# Properties predicted by machine learning (not simulated directly)

the Al0.9375Ga0.0625As0.5625P0.4375/AlAsP (P content 43.75%) heterojunction on a (110) Si0.93Ge0.07 substrate was studied in ML-HSE06 + SOC (remark: this method failed a lab check), where its hole barrier from Al0.9375Ga0.0625As0.5625P0.4375 into AlAs0.5625P0.4375 equals 0.04 eV.

Within ML-r²SCAN, IrPd3Al4 (P4/mmm) is found to have a predicted energy band gap of 0.00 eV.

Au_Ba in Ba2BiInS5 (No. 36) (in the growth that favours it most) was studied in ML-r2SCAN+rVV10 with HSE06 band edges (remark: further charges may be stable), where its formation energy with the Fermi level at midgap equals 1.18 eV.

Within ML-r2SCAN+rVV10, K4LuZnP3 (No. 160) is found to have a rigidity modulus of 12.8 GPa.

a-SiO2-CaO-B2O3-Y2O3 (molar ratio 64.8:23.5:6.7:5) was studied in ML-r2SCAN+rVV10 (remark: a learned potential made the glass), where its mass density ρm equals 2.75 g/cc.

One magnesium and one cadmium atom with their lattice sites swapped in MgCd3Ti4O12 (No. 123) (charge: 0) was studied in ML-r²SCAN, where its formation energy of a close antisite pair equals -0.05 eV.

Hg2GeSe4(001) [I-4] with a MoS2(0001) [R3m] overlayer was studied in ML-r2SCAN+rVV10 with HSE06 band edges, where its hole barrier from MoS2 into Hg2GeSe4 equals -0.07 eV.

Within ML-r2SCAN+rVV10, Nb5Te4Pd6Se9 (No. 119) is found to have a predicted energy band gap of 0.00 eV.